ML-r²SCAN+U+rVV10 gives a tetragonal Sr2ZnTeO6(112) slab (I4/m) a surface energy γ of 1.4 J/m².